These notes report only estimates from a machine-learned model of what the named methods would give, not calculations or measurements. Some random noise has been added.

As for the Cl interstitial and Ni on a host lattice site in adjacent positions in the Ge lattice, the pair dissociation energy (energy needed to split the neutral pair into isolated neutral defects) with ML-HSE06 comes out at 0.9 eV.
Evaluating the pairwise binding energy for a single Nb interstitial adjacent to the N_Ge substitutional defect in SiGe, ordered as zinc blende (the real alloy is random) (remark: all defects neutral) with ML-HSE06 gives 2.27 eV.
Q: What is the ML-HSE06 complex binding energy (sum of the two neutral formation energies minus that of the neutral pair) for a defect pair in SiGe (F-43m) with Br at a site normally held by Ge next to the Zr-on-Ge substitution? A: about 1.7 eV.
If you need the incremental binding energy (separate cluster and interstitial minus the combined complex, all neutral) for an extra Cr atom between lattice sites held at a monovacancy with four Be substituted in its first shell in Si (Fd-3m), ML-HSE06 gives about 1.95 eV.
In this work, the pair dissociation energy (energy needed to split the neutral pair into isolated neutral defects) for P at a site normally held by Ge paired with C substituting for Ge at nearest-neighbour distance in SiGe (F-43m) at the ML-HSE06 level is 0.1 eV.
The ML-HSE06 data give the pairing energy (isolated neutral defects minus neutral pair, positive if bound) for the 1NN complex of one W atom in place of a host Si atom with Zr at an interstitial site in SiGe, ordered as zinc blende (the real alloy is random) as 2.4 eV.
The entry for a vacancy decorated with two S and two Mg on adjacent substitutional sites in Ge (Fd-3m) (remark: all defects neutral) records the ML-HSE06 overall binding energy as 6.4 eV.
Modelling Zr occupying one Ge site and H on the Ge sublattice side by side in SiGe, ordered as zinc blende (the real alloy is random) with ML-HSE06, one finds that the binding energy (cost of moving the two defects far apart, all species neutral) is 2.45 eV.
Modelling substitutional N and the Be_Si substitutional defect in adjacent positions in the silicon lattice with ML-HSE06, one finds that the neutral-state binding energy is 2.3 eV.
According to ML-HSE06, the interstitial-to-cluster binding energy for a vacancy whose nearest neighbours include three Sn in germanium with the S interstitial attached (remark: all defects neutral) equals about 2.7 eV.
Evaluating the pairwise binding energy for an extra Fe atom between lattice sites in the first coordination shell of a single Ru interstitial in SiGe (F-43m) (remark: all defects neutral) with ML-HSE06 gives 0.9 eV.
